Surrogate-model predictions

Calculations on interstitial Be next to interstitial F in silicon with surrogate HSE06 (remark: shallow levels aren't counted) yield a thermodynamic +1/-1 level above the valence band of 1.04 eV. Calculations on B occupying one Al site paired with the Mo-on-Al substitution at nearest-neighbour distance in wurtzite AlN with ML-HSE06 (remark: shallow levels aren't counted) yield a transition level above valence band (0/-1) of 4.58 eV. With surrogate HSE06, we obtain for substitutional Sr on the Al site immediately neighbouring interstitial H in corundum (Al2O3) (remark: shallow levels aren't counted) a transition level above valence band (+2/+1) of 0.49 eV. Calculations on the B_Zn-Fe_Zn pair in wurtzite ZnO with ML-predicted HSE06 (remark: shallow levels aren't counted) yield a (+2/+1) level measured from the valence band maximum of 1.34 eV.